{"formula": "YSbP4", "sg": "No. 11", "xc": "ML-r²SCAN", "remark": "without LO-TO splitting", "top zone-centre optical mode [1/cm]": 468}
{"formula": "TaRu on BAs(110)", "xc": "ML-r²SCAN", "interface energy E_int [J m-2]": 0.8}
{"formula": "MgBe2Fe24Ge3B2", "sg": "Pm", "case": "Be and Mg on each other's sites, charge: 0", "xc": "ML-r²SCAN", "total energy change on exchanging the positions of two nearby atoms [eV]": -0.1}
{"formula": "K2ScNb2BiTe4Se10", "sg": "No. 83", "case": "temperature: 300 K", "xc": "ML-r2SCAN+rVV10", "lattice thermal conductivity κ_pure of isotopically pure material [W/(m K)]": 0.6}
{"formula": "1L-ZrSe2 on a TiTe2 electrode", "xc": "ML-r2SCAN+rVV10 with HSE06 band edges", "remark": "this method failed a lab check", "electron injection barrier [eV]": 0.3}
{"formula": "V3Mn4", "sg": "R-3m", "case": "V and Mn on each other's sites, charge: 0", "xc": "ML-r2SCAN+rVV10", "total energy change on exchanging the positions of two nearby atoms [eV]": 0.0}
{"formula": "Ca3Si2O7", "sg": "P21/c", "case": "interstitial H", "xc": "an ML model of the study of a defect (r2SCAN, against HSE06's band edges)", "remark": "further charges may be stable", "energy of formation of the defect with the Fermi energy at the gap centre, in the growth limit that favours it [eV]": 1.2}
{"formula": "Al0.8Zr0.2O1.37N0.15 on an InSb substrate", "xc": "ML-r2SCAN with hybrid band edges", "remark": "a learned potential made the glass; this method failed a lab check", "E_c(Al0.8Zr0.2O1.37N0.15) - E_c(InSb) [eV]": 3.2}
{"formula": "Cd2AlSbO6", "sg": "No. 14", "case": "(100) slab", "xc": "ML-r²SCAN", "surface energy [J m-2]": 1.4}
{"formula": "Sc3Ta2Pb2As8", "sg": "No. 47", "xc": "ML-r²SCAN", "formation energy [eV per atom]": -0.7}
{"formula": "TiRh4Zn2Pt", "sg": "P4/mmm", "case": "(001) surface", "xc": "ML-r²SCAN", "work function φ [eV]": 4.5}
{"formula": "CrSi contact on GaN(10-10)", "xc": "ML-r²SCAN", "interface energy E_int [J m-2]": 2.2}